| Compound | Space group | Functional | Remark | Result |
|---|---|---|---|---|
| CaY3Zn12In3Pt | P-42m | ML-r²SCAN | - | real part of the dielectric function at 633 nm -8 |
| ScMg2ZrGe2Au2 | P-4m2, #115 | ML-r²SCAN | - | imaginary dielectric function ε2 (interband only) at 0.5 eV 35 |
| SnTaO3N | Amm2 | ML-HSE06 | - | predicted smallest direct gap including spin–orbit coupling (SOC) 3.1 eV |
| NaBeH3 | P21/c | ML-r²SCAN | - | universal anisotropy factor AU 0.4 |
| Ta6W5Al | Immm, #71 | ML-r²SCAN | - | ρλ figure of merit along the worst transport axis 16 ×10⁻¹⁶ Ω m² |
| Mg2Mn4Tl | Cmcm, #63 | ML-r²SCAN | - | perceptual lightness L* 80 |
| Y8AgIn3 | P63mc, #186 | ML-r²SCAN | probably metallic, and in good metals electrons carry most of the heat | amorphous limit of the lattice thermal conductivity 0.50 W/m·K |
| V2AlGe | P-4m2, #115 | ML-r²SCAN | - | magnetic polarization J 0.01 T |
| FrAgBr2 | Cmcm, #63 | ML-r2SCAN+rVV10 and r2SCAN | - | valence-band Fröhlich constant 6 |
| film of antifluorite Ir2P(111) on orthorhombic Gd3GaO6(110) | - | ML-r2SCAN+rVV10 with HSE06 band edges | this method failed a lab check; 4f levels left out | p-type Schottky barrier height 2.8 eV |
| LuTa2InO8 | P1, #1 | ML-HSE06, of the electrons alone, at long wavelengths | - | birefringence δ 0.07 |
| BiCrSnO6 | P42nm, #102 | ML-r2SCAN+U | - | transverse wave speed cT 3.5 km s⁻¹ |